# A fitted model's guesses for materials that may not exist (not simulated directly)

With ML-HSE06+SOC, we obtain for In0.1875Ga0.8125Sb/In0.25Al0.5625Ga0.1875As0.5625Sb0.4375 on GaSb(001) (remark: this method failed a lab check) a valence-band offset (In0.1875Ga0.8125Sb minus In0.25Al0.5625Ga0.1875As0.5625Sb0.4375) of 0.5 eV.